Calculated results with some random noise added

1. HfZrO4 in Pc, W at a Hf site paired with an O_i interstitial, an ordered alloy: approximate HSE06 stabilization energy of the pair in W_Hf(+1) + O_i(-2) → W_Hf–O_i(-1) 0.62 eV
2. 4H-SiC, Mg_Si-N_C complex: approximate HSE06 binding energy evaluated at mid-gap 2.02 eV
3. Si-I, nearest-neighbor pair of gallium in place of one silicon atom and boron at a silicon site: approximate HSE06 binding energy, neutral complex from neutral partners 0.38 eV
4. β-Ga2O3, Fe substituting for Ga next to Be substituting for Ga: approximate HSE06 binding energy with the Fermi level at the conduction band's bottom -0.51 eV
5. wurtzite GaN, Ga interstitial beside substitutional Al on the Ga sublattice: approximate HSE06 (remark: the host may rearrange around Al_Ga–Ga_i(+1)) binding energy of the neutral pair -0.23 eV
6. monoclinic HfO2, Sr_Hf-Y_Hf pair: approximate HSE06 (remark: the host may rearrange around Sr_Hf–Y_Hf(-1); the host may rearrange around Sr_Hf(0)) binding energy of the pair in charge state -1 0.54 eV